Estimates for ideal, clean interfaces

| formula | method | work of separation [J/m^2] |
|---|---|---|
| monoclinic Nb2Se(100)/β′-TaRu(101) stack | ML-estimated r²SCAN+rVV10 | 2.9 |
| α-Al(110)/orthorhombic TiSi(110) stack | ML-estimated r²SCAN+rVV10 | 2.21 |